Machine-learning estimates, not calculations

Calculations on the Ba₅Nb₄O₁₅(0001)/cubic GeTe(100) interface with ML-r2SCAN+rVV10 yield a work of separation W_sep of 0.37 J m-2.

With ML-r2SCAN+rVV10, we obtain for Hf(0001) on NiSi(011) (MnP structure) (remark: this method has passed no lab check, and failed one on pairs that react) a work of separation W_sep of 4.25 J m-2.

With ML-r2SCAN+rVV10, we obtain for the Hf(0001)/Ti-terminated Ti₅Si₃(10−11) interface (remark: this method has passed no lab check, and failed one on pairs that react) a work of separation W_sep of 3.73 J m-2.

Calculations on P63/mmc K3P(10-10) on Fd-3m Mg2GeO4(111) with ML-r2SCAN+rVV10 yield a work of separation W_sep of 1.59 J m-2.

Calculations on the Tm(0001)/Sr₃As₄(010) interface with ML-r2SCAN+rVV10 (remark: this method failed a lab check: work of separation) yield a work of separation W_sep of 1.94 J m-2.

Calculations on the Mo(100)/AlGaAs₂(112) [zincblende (110)] interface with ML-r2SCAN+rVV10 (remark: this method failed a lab check: work of separation) yield a work of separation W_sep of 3.26 J m-2.

Calculations on the AlN(11-20)/TlF(100) interface with ML-r2SCAN+rVV10 yield a work of separation W_sep of 0.6 J m-2.

Calculations on the DyH₂(111)/ZrB₂(10-11) interface with ML-r2SCAN+rVV10 yield a work of separation W_sep of 2.17 J m-2.